compound & space group & functional & predicted spin-orbit-corrected direct band-gap energy [eV] \\
\hline
FCl & P42/ncm & ML-r2SCAN+rVV10 & 3.01 \\
CsLuS$_{5}$U & Cmcm, #63 & ML-hybrid DFT (HSE06) & 2.07 \\
K6NaTl2Sb3F18 & P-6m2 & ML-hybrid DFT (HSE06) & 4.68 \\
MgO$_{6}$PdTl$_{2}$ & P2$_{1}$/c, #14 & ML-DFT (r2SCAN) & 1.18 \\